Surrogate-model predictions

Crystal; Space group; System; Theory; Remark; Result
cubic Y2O3; Ia-3; vacancy of Y next to interstitial Na; ML-HSE06; shallow levels aren't counted; thermodynamic +1/-2 level above the valence band 1.44 eV
HfZrO4; Pc; In on Zr's site next to W on Hf's site, an ordered alloy; estimated HSE06; shallow levels aren't counted; thermodynamic charge transition level (-2/-4) from the valence band 5.11 eV
silicon; -; O in place of one Si atom next to a Sc_Si substitution; surrogate HSE06; shallow levels aren't counted; E(0/-1) − E_VBM 0.91 eV
β-Ga2O3; -; W_Ga substitution next to an extra, interstitial potassium atom; ML-predicted HSE06; shallow levels aren't counted; ε(+3/+2) − E_V 2.04 eV
baddeleyite-type HfO2; -; Mn_Hf-Ta_Hf pair; ML-predicted HSE06; shallow levels aren't counted; transition level above valence band (+2/+1) 0.87 eV
fluorite CaF2; -; 1NN complex of an interstitial Cl atom with one Ba atom in place of a host Ca atom; ML-predicted HSE06; shallow levels aren't counted; E(+2/+1) − E_VBM 0.82 eV
zinc-blende ZnSe; F-43m; Te on the Se site beside substitutional Si on the Zn sublattice; ML-estimated HSE06; shallow levels aren't counted; +2/0 level, VBM-referenced 1.88 eV
θ-Al2O3; C2/m; N on O's site next to Te on O's site; surrogate HSE06; shallow levels aren't counted; thermodynamic 0/-1 level above the valence band 3.08 eV
hexagonal La2O3; P-3m1; C on O's site next to interstitial Fe; surrogate HSE06; shallow levels aren't counted; thermodynamic +5/+4 level above the valence band 2.44 eV
w-AlN; -; complex of a V_N vacancy and an extra, interstitial aluminum atom; surrogate HSE06; shallow levels aren't counted; ε(+3/+2) above the valence band maximum 2.09 eV
beta-Si3N4; -; Hf_Si-Mn_i complex; ML-estimated HSE06; shallow levels aren't counted; +2/+1 charge-state transition energy above the VBM 1.58 eV
alpha-quartz GeO2; P3121; complex of F replacing an O atom and Sn replacing a Ge atom; surrogate HSE06; shallow levels aren't counted; position of the +1/-1 level above the VBM 3.76 eV
2H-WSe2; -; Mn interstitial and the Cl-on-Se substitution side by side; ML-HSE06; shallow levels aren't counted; ε(+2/+1) above the valence band maximum 0.76 eV
C; Fd-3m; Co on C's site next to interstitial K; ML-estimated HSE06; shallow levels aren't counted; transition level above valence band (+2/+1) 0.32 eV
cubic BN; -; first-neighbour pair formed by a single N vacancy and the Cr interstitial; ML-predicted HSE06; shallow levels aren't counted; energy of the 0/-1 transition above the valence band top 4.98 eV
HfSiO4; I41/amd; N_O-Cl_i pair; ML-estimated HSE06; shallow levels aren't counted; +1/0 level, VBM-referenced 1.99 eV